Values estimated by a neural network for materials that may not exist:

Task: estimate the ML-r²SCAN result for Y2Au6Al (space group P-3m1).
Answer: cohesive energy with spin-orbit coupling 4.44 eV/atom

Task: estimate the ML-r²SCAN result for Ti2AuZn2 (space group P4/mbm).
Answer: cohesive energy with spin-orbit coupling 3.51 eV/atom